# Predictions of a model fitted to DFT for real and hypothetical materials

Q: What does ML-r2SCAN+rVV10 give for FrMg3Sb2P (P-1, #2)?
A: The C13 is 18 GPa.

Task: estimate the ML-r2SCAN+rVV10 result for Si13H8Cl2O (P4/mbm, #127).
Answer: estimated change in the smallest direct energy gap per unit volumetric strain 1.80 eV